At the ML-r2SCAN meta-GGA level, the H-terminated diamond(111)/Gd₃Si₅ interface shows an energy per unit interface area of 0.2 J/m2.
At the ML-r2SCAN meta-GGA level, the Cd₂SeTe(001)/La₃Se₄ interface shows an energy per unit interface area of 0.0 J/m2.
At the ML-r2SCAN meta-GGA level, the InGaP₂(110)/NiAl interface shows an energy per unit interface area of 1.2 J/m2.
According to ML-r2SCAN meta-GGA, the ZnO(101̄0)/TaNi₂ interface has an energy per unit interface area of 0.8 J/m2.
According to ML-r2SCAN meta-GGA, Cr3Ga on CdZnTe2(001) has an energy per unit interface area of 1.6 J/m2.
At the ML-r2SCAN meta-GGA level, the 6H-SiC(0001)/V₂AlC interface shows an energy per unit interface area of 0.5 J/m2.
At the ML-r2SCAN meta-GGA level, the β-Ga₂O₃(010)/HfNi₂Ga interface shows an energy per unit interface area of 0.4 J/m2.
At the ML-r2SCAN meta-GGA level, Ta2Co on Ge(111) shows an energy per unit interface area of 0.7 J/m2.
At the ML-r2SCAN meta-GGA level, ZrB2 on Si(110) shows an energy per unit interface area of 1.7 J/m2.
At the ML-r2SCAN meta-GGA level, the CdS(0001)/LaC₂ interface shows an energy per unit interface area of -1.7 J/m2.
According to ML-r2SCAN meta-GGA, the CdTe(110)/MoNi₃ interface has an energy per unit interface area of 1.2 J/m2.
According to ML-r2SCAN meta-GGA, the ZnO(101̄0)/Ti₃SiC₂ interface has an energy per unit interface area of -3.1 J/m2.